K3NaMgBeP8 (space group #72) by ML-r²SCAN+rVV10 → hole effective mass m_p* 1.65 m0
Rb3Ac2ScSe6 (space group #12) by ML-r²SCAN+rVV10 → heat of formation -1.99 eV/atom
SrGa2TiO6 (space group #146) by ML-DFT-r2SCAN → hole effective mass m_p* 4.0 m0
bismuth trifluoride (space group #2) by ML-DFT-r2SCAN (remark: without LO-TO splitting) → maximum zone-center phonon frequency (no LO-TO splitting) 460 1/cm
CaPt/a-ZrO2 interface by ML-DFT-r2SCAN (remark: a learned potential made the glass; this method failed a lab check) → Φ_m,eff 3.60 eV
V (space group P63/mmc), dilute Ni solute by ML-DFT-r2SCAN → solution enthalpy referenced to the pure solute element -0.35 eV
NbFeSb (110) deposited on tetragonal GeO2 (110) by ML-r²SCAN+rVV10 with HSE06 band edges → barrier height for holes going from NbFeSb to GeO2 2.79 eV
C14H9IN4O2 (space group P21), (100) surface by ML-r²SCAN+rVV10 → surface energy 0.11 J m-2
Ba4CaZrSc2O8 (space group #67) by ML-DFT-HSE06 → estimated band gap 0.00 eV
amorphous Al48Si43Y9 oxide by an ML model of a learned potential → dens. 2.77 g cm⁻³
Sb (0001) on top of trigonal boria-structured B2O3 (01−11) by ML-r²SCAN+rVV10 with HSE06 band edges → Schottky barrier Φ_n 3.17 eV
amorphous Si0.73B0.14Al0.07Li0.06O1.81 by ML-r²SCAN+rVV10 (remark: a learned potential made the glass) → dens. 2.20 g cm⁻³